Machine-learning estimates for known or invented materials

Calculations on the (111) surface of BaCaIrTaO6 (space group F-43m) with ML-r²SCAN yield a surface energy of 1.60 J/m².
With ML-r²SCAN, we obtain for the (11-20) CdGaSeS surface (space group R3m) a surface energy of 0.41 J/m².